Machine-learning estimates, not calculations

Ga on N's site next to Re on Si's site in Si2N2O (space group Cmc21) was studied in ML-estimated HSE06 (remark: shallow levels aren't counted), where its +2/+1 level, VBM-referenced equals 1.25 eV.
The Cd-on-Si substitution immediately neighbouring the Al_Si substitutional defect in zircon, ZrSiO4 was studied in ML-predicted HSE06 (remark: shallow levels aren't counted), where its thermodynamic charge transition level (0/-1) from the valence band equals 0.91 eV.
A single Sn atom replacing Al and Re at a site normally held by Al on neighbouring sites in alpha-Al2O3 (space group R-3c) was studied in estimated HSE06 (remark: shallow levels aren't counted), where its (-2/-3) level measured from the valence band maximum equals 7.63 eV.
Se on S's site next to Si on Mo's site in 2H-MoS2 (space group P63/mmc) was studied in ML-HSE06 (remark: shallow levels aren't counted), where its location of ε(-1/-2) above the valence band edge equals 0.81 eV.
The F_O-S_O pair in cubic Sc2O3 was studied in estimated HSE06 (remark: shallow levels aren't counted), where its +5/+3 level relative to the VBM equals 1.06 eV.
Within ML-HSE06, Mg on Ce's site next to Ta on Ce's site in fluorite CeO2 (remark: shallow levels aren't counted) is found to have a transition level above valence band (+2/+1) of 0.62 eV.
A nearest-neighbor pair of a Na interstitial and Hf substituting for Ga in 3C-GaP was studied in surrogate HSE06 (remark: shallow levels aren't counted), where its thermodynamic +2/0 level above the valence band equals 2.12 eV.
Within ML-predicted HSE06, a complex of an extra Be atom between lattice sites and Mn occupying one Hf site at nearest-neighbour separation in monoclinic HfO2 (space group P21/c) (remark: shallow levels aren't counted) is found to have a transition level above valence band (+3/+2) of 0.57 eV.
A single Al atom replacing Zr immediately neighbouring Si on the O sublattice in baddeleyite (ZrO2) was studied in ML-estimated HSE06 (remark: shallow levels aren't counted), where its energy of the -1/-2 transition above the valence band top equals 3.68 eV.
Within surrogate HSE06, antimony at a silicon site paired with a silicon interstitial in 4H-SiC (remark: shallow levels aren't counted) is found to have a 0/-1 ionization level above the VBM of 2.46 eV.
Mg on Hf's site next to interstitial Na in Hf0.5Zr0.5O2 in hafnia's polar orthorhombic form, with Hf and Zr in alternate (001) planes was studied in ML-estimated HSE06 (remark: shallow levels aren't counted), where its position of the +1/-1 level above the VBM equals 0.9 eV.
Within ML-predicted HSE06, the Bi_Ge-K_i complex in germanium (remark: shallow levels aren't counted) is found to have a transition level above valence band (+2/0) of 0.62 eV.
Within surrogate HSE06, the Ta_Al substitutional defect in the first coordination shell of the Zn-on-Al substitution in zinc-blende AlAs (remark: shallow levels aren't counted) is found to have a (+1/0) level measured from the valence band maximum of 1.22 eV.
Within ML-predicted HSE06, Ga replacing a W atom next to Mo substituting for W in 2H-WSe2 (remark: shallow levels aren't counted) is found to have a position of the 0/-1 level above the VBM of 0.25 eV.
A nearest-neighbor pair of Ti substituting for Ca and Hf on the Ca site in fluorite CaF2 was studied in estimated HSE06 (remark: shallow levels aren't counted), where its location of ε(+2/+1) above the valence band edge equals 7.22 eV.
A Si_i interstitial beside barium substituting for hafnium in HfSiO4 (space group I41/amd) was studied in ML-HSE06 (remark: shallow levels aren't counted), where its +2/0 level relative to the VBM equals 4.17 eV.